Surrogate-model predictions

monoclinic HfO2, nearest-neighbor pair of a Lu_Hf substitution and beryllium substituting for hafnium
functional: ML-predicted HSE06
binding energy (attraction positive) for Be_Hf(+1) + Lu_Hf(0) → Be_Hf–Lu_Hf(+1): 1.22 eV

HfZrO4 in Pc, F_O-P_Zr pair, an ordered alloy
functional: ML-estimated HSE06
binding energy (positive if they attract) (Fermi level at mid-gap): 0.36 eV

β-Ga2O3, F interstitial and the K interstitial on neighbouring sites
functional: ML-estimated HSE06
binding energy (positive if they attract) (F_i(0) + K_i(+1) → F_i–K_i(+1)): 0.38 eV

alpha-Al2O3, N in place of one O atom next to P substituting for Al
functional: ML-predicted HSE06
binding energy evaluated at the valence band's top: -1.63 eV

wurtzite GaN in P63mc, complex of an As_N substitution and an extra, interstitial K atom
functional: surrogate HSE06
pair binding energy (As_N(0) + K_i(+1) → As_N–K_i(+1)): 0.19 eV

silicon, bismuth substituting for silicon next to a Na_i interstitial
functional: ML-predicted HSE06
binding energy (positive if they attract) (Bi_Si(0) + Na_i(+1) → Bi_Si–Na_i(+1)): -0.02 eV

α-quartz SiO2, C replacing an O atom paired with an extra, interstitial O atom
functional: surrogate HSE06
binding energy (positive if they attract) (C_O(0) + O_i(-2) → C_O–O_i(-2)): 1.39 eV

diamond-cubic Ge in Fd-3m, nearest-neighbour pair of a single O interstitial and a single O interstitial
functional: ML-estimated HSE06
binding energy (positive if they attract) (O_i(0) + O_i(0) → O_i–O_i(0)): 0.6 eV